Estimated by a model fitted to DFT

P41212 Ti5Si4(101) on Fm-3m Li3Sb(110)
functional: surrogate r2SCAN+rVV10
remark: this method failed a lab check: work of separation
work of separation W_sep: 1.6 J m-2